Estimates, from a fitted model

Columns: ML-estimated band gap [electronvolts]; ML-estimated highest phonon frequency [cm^-1]
ZnSc₂S₂.₈₆Se₁.₁₄ 1.9, 360
Sc₀.₃Cr₁.₇O₃ 3.0, 700
Zn₀.₉₁Mn₀.₀₉O 3.3, 580
Tb₂.₃Ca₀.₇Te₄ 1.1, 180
Pb2.6Sn0.4O4 2.5, 630
CsLi₀.₂₅Na₀.₇₅MoO₄ 4.3, 940
Ca2In0.03O6SbSc0.97 3.8, 760
Rb₃TbCl₆ 6.4, 260
K₂Gd₄O₇ 5.0, 580
LiP₂N₅ (Pmmn) 4.8, 1400
MgAs₂Ge 1.5, 310
SrHf₀.₇₈Ti₀.₂₂O₃ 4.1, 820
Rb₂TeF₆ 5.0, 540
K₂TeF₄ 3.7, 460
Ce₃AgGeS₇ 2.3, 400
Rb0.045Cu0.405Ag0.5InTe2 0.9, 180
Ag₂MoS₄ 1.8, 490
Ga₁.₈₅Cu₀.₂Se₂.₈ 1.9, 290
Pr0.25Sm0.75ScO3 5.5, 680
Ba2NdAlAs5 0.8, 340
Cu₀.₉₂Li₁.₀₈SnS₃ 1.6, 430
Cs₂.₇Rb₀.₃N (P6₃/mcm) 1.0, 300
Ba2LuTaS6 1.7, 430
Na₂ZrF₂(SeO₃)₂ 4.7, 850
K3Si(OH)S3·H2O 4.4, 2400
I₆Li₂NaY 3.9, 230
KSbSe2O7 4.3, 860
Li2SrSiS3.25Te0.75 3.3, 560
BaSi₂HgO₆ 3.9, 1100
GdScSe₃ 1.2, 250
Mg₀.₉₅Zn₀.₀₅HfN₂ 2.7, 670
TlGaO₂ 3.2, 690